SnLuAuS3 (space group Cmcm) / ML-hybrid DFT (HSE06) / estimated min. direct gap 1.84 eV
PdBi2Na8O10 (space group P-1) / ML-DFT (r2SCAN) / estimated min. direct gap 1.39 eV
PbCo2GeO6 (space group C2/c) / ML-r²SCAN+rVV10 / estimated min. direct gap 1.41 eV
Al3NaFr2F12 (space group R-3m) / ML-hybrid DFT (HSE06) / estimated min. direct gap 9.13 eV
PmRbS2 (space group R-3m) / ML-hybrid DFT (HSE06) (remark: 4f levels left out) / estimated min. direct gap 3.68 eV
NpY5La4Ba2O20 (space group P1) / ML-hybrid DFT (HSE06) / estimated min. direct gap 2.52 eV
VNp3P2O10 (space group P4/mbm) / ML-r²SCAN+U / estimated min. direct gap 1.48 eV
LaBa2SbO6 (space group R-3) / ML-DFT (r2SCAN) / estimated min. direct gap 4.99 eV